Crystal; Symmetry; Theory; Result
Y6Ag5Ge2S4O3; C2/m; ML-r2SCAN+rVV10; interband ε2 (0.75 eV) 7.8
La10Dy4Y6Si15; Cm; ML-r²SCAN; least unscreened plasma energy over polarisations 1.05 eV
K5AgO2S; P4/mmm; ML-r2SCAN+rVV10; electron mass (in the ab plane) 1.24 m_e
C17H19VO2; P21; ML-r2SCAN+SOC; conduction spin splitting 0.0 meV